ML estimates for real and hypothetical materials.

Compound  Symmetry  Method  Vibrational free energy (100 K) [meV/atom]
NaGeBO3  P-6, #174  ML-r2SCAN+U  83.3